Approximate values: calculated results with some random noise added.

If approximate hybrid DFT (HSE06) is used for N on O's site next to a vacancy of O in rhombohedral LaAlO3 (R-3c) (remark: N_O–v_O(+6) may not be converged; N_O–v_O(+5) may not be converged), the resulting transition level below conduction band (+6/+5) is 4.4 eV.
Approximate hybrid DFT (HSE06) | Ga on Si's site next to interstitial C in diamond cubic Si (Fd-3m) | transition level above valence band (0/-1) | about 1.21 eV
For Sb on Si's site next to interstitial O in diamond cubic Si (Fd-3m), the binding energy (positive if they attract) (Fermi level at the valence band's top) expected from approximate hybrid DFT (HSE06) is about -0.1 eV.
In the approximate DFT (r2SCAN) description of diffusion of rhodium-site gallium via rhodium vacancies in Rh (rhodium) (Fm3̄m, #225, fcc), the solute-vacancy binding energy (positive if they attract) is 0.02 eV.
For substitutional Sb on Ge or Si sites at the Ge/Si₀.₂₅Ge₀.₇₅(001) interface (areal density 1.59 × 10¹⁴ cm⁻²) (remark: the alloy is an ordered stand-in), approximate hybrid DFT (HSE06) gives the segregation energy (from the interior of Ge) as about -0.09 eV.
Density functional theory with approximate DFT (r2SCAN) puts the segregation energy (from the interior of Ge) for the Li interstitial at the interface between Ge and the Si(110) substrate (areal density 1.59 × 10¹⁴ cm⁻²) at 0.0 eV.
For the free energy of segregation to grain boundaries for chlorine in nickel at 750 K, the approximate DFT (r2SCAN) value is -1.45 eV.
For a system consisting of the tantalum-nitrogen pair (Ta_Hf–N_O) in ferroelectric orthorhombic hafnium oxide, the approximate hybrid DFT (HSE06) metastable transition level below conduction band (+5/+4) is 5.67 eV.
If approximate r2SCAN (Ansatz, on a learned potential's structure, mesh ang: 45) is used for a Σ = 13 (510) CSL boundary in copper (second configuration) whose tight site is occupied by a substitutional carbon impurity, the resulting segregation energy per defect is about -1.02 eV.
Within approximate r2SCAN with hybrid band edges, the hole barrier for an a-Sc₀.₈Zr₀.₂O₁.₆/GaN gate stack (remark: a learned potential made the glass) comes to about 1.2 eV.
This section concerns Pd₃S(001) (Cmcm)/MgGeO₃(110) (C2/c) (remark: this method failed a lab check: a barrier's change between two metals on one substrate), whose hole barrier in approximate r2SCAN+rVV10 with HSE06 band edges is 3.89 eV.
For the lowest energy found relative to the nearest pair (charge 0, 4.56 Å apart) for the tantalum-lanthanum pair (Ta_Zr–La_Zr) in baddeleyite (zirconia), the approximate DFT (r2SCAN) value is about 0.25 eV.
Turning to a film of Ir₃Sb on a-SiO₂ (remark: a learned potential made the glass), the approximate DFT (r2SCAN) unrelaxed work of separation amounts to about 0.25 J/m².
Entry for P213 RuSi(110) on P-4m2 AlInP2(112) [zincblende (110)]: approximate r2SCAN+rVV10 with HSE06 band edges valence offset (film less substrate) = 1.1 eV.
In this work, the solute-vacancy binding energy (positive if they attract) for diffusion of nickel-site molybdenum via nickel vacancies in Ni (nickel) (Fm3̄m, #225, fcc) at the approximate DFT (r2SCAN) level is 0.00 eV.
Approximate DFT (r2SCAN) predicts the free energy of segregation to grain boundaries for iron in nickel at 600 K to be about -0.1 eV.
